Formula & Symmetry & System & Method & Remark & Result \\
\hline
La₄Al₂O₉ & #14 & vacancy on the O sublattice & ML-DD-RSH-CAM & further charges may be stable & (−/0) charge transition level above the VBM 6.42 eV \\
(0001) Ba₃AlO₅ surface & #148 & - & ML-r²SCAN & - & IP 3.51 eV \\
Rb3U2O5F2 & Cmcm & - & ML-r2SCAN+U and HSE06 & - & low-frequency dielectric constant 12.7 \\
monolayer MoSSe (Se side down) on ZrSiSe & - & - & ML-r2SCAN+rVV10 & - & ideal work of separation (unrelaxed) 0.30 J m-2 \\